Estimates, from a fitted model

ML-estimated band gap energy [eV]:
Nd1.9Sm0.1O3 = 4.81
TlS1.98Te0.02 = 1.85
Ba(BiS₂)₂ = 1.32
Gd0.9Y0.1AlO3 = 7.08
Tl₂Se₁₀O = 1.65
Rb₂Zr₀.₉Hf₀.₁Cl₄Br₂ = 3.78
SbO₁.₉₄S₀.₀₆ = 3.61
W₃O₇I₄ = 1.44
Rb₄LiIn₃Se₇ = 2.43
ScSeF (#62) = 2.49
TbAgSeO = 2.12
GaRbSe₂ (#140) = 2.72
Al2GeS5 = 3.19
Eu₀.₂₅Ba₀.₇₅Te = 2.26
Na2NiSn3S8 = 1.53
Li₂CdSi₀.₃Sn₀.₇S₄ (#7) = 3.00